crystal	symmetry	system	functional	energy cost of swapping two nearby atoms [eV]
Cu2B2SeS3	C2	Cu and S on each other's sites, charge: 0	ML-r2SCAN+rVV10	3.36
praseodymium molybdenum oxide Pr2Mo4O15	No. 2	pair of Pr_Mo and Mo_Pr antisite defects, charge: 0	ML-r2SCAN	4.52
MgGa2O(SeO3)3	Pmna	Mg and Ga on each other's sites, charge: 0	ML-r2SCAN	0.44
praseodymium nickel silicide Pr2Ni3Si5	No. 72	pair of Ni_Pr and Pr_Ni antisite defects, charge: 0	ML-r2SCAN	4.56
tantalum vanadium tungsten carbide Ta3V2WC	No. 227	pair of W_C and C_W antisite defects, charge: 0	ML-r2SCAN	4.40
Sc-Mg-Rh-In compound Sc2MgRh4In	No. 123	pair of In_Rh and Rh_In antisite defects, charge: 0	ML-r2SCAN	1.98
SiSe	No. 194	pair of Si_Se and Se_Si antisite defects, charge: 0	ML-r2SCAN+rVV10	2.17
iron tantalum oxide Fe4Ta2O9	No. 9	pair of Fe_Ta and Ta_Fe antisite defects, charge: 0	ML-r2SCAN+U	1.12